Task: estimate the ML-HSE06 + SOC result for AlAs/Si₀.₃₁₂₅Ge₀.₆₈₇₅ (substrate: GaAs(001)) (remark: this method failed a lab check).
Answer: VBM of the first layer relative to the second layer -0.98 eV

Q: What does ML-HSE06 + SOC give for InAs₀.₄₃₇₅P₀.₅₆₂₅/AlAs₀.₅₆₂₅Sb₀.₄₃₇₅ (substrate: GaSb(110)) (remark: this method failed a lab check)?
A: The VBM of the first layer relative to the second layer is -0.17 eV.

Q: What does ML-HSE06 + SOC give for In₀.₁₈₇₅Al₀.₈₁₂₅As₀.₈₁₂₅P₀.₁₈₇₅/InAs (substrate: InP(001)) (remark: this method failed a lab check)?
A: The VBM of the first layer relative to the second layer is -0.50 eV.

Q: What does ML-HSE06 + SOC give for Al₀.₄₃₇₅Ga₀.₅₆₂₅Sb/AlSb (substrate: In₀.₆₂₅Ga₀.₃₇₅As(001)) (remark: this method failed a lab check)?
A: The VBM of the first layer relative to the second layer is 0.26 eV.